Task: estimate the ML-r2SCAN+rVV10 result for monoclinic tantalum molybdenum telluride (TaMoTe₄) in Pm, #6.
Answer: magnitude of the spin polarization at the Fermi level 3 %

Q: What does ML-HSE06 hybrid DFT give for orthorhombic BaErFeZrO₆ in Pma2, #28 (remark: 4f moments left out)?
A: The maximum local magnetic moment is 4 μB.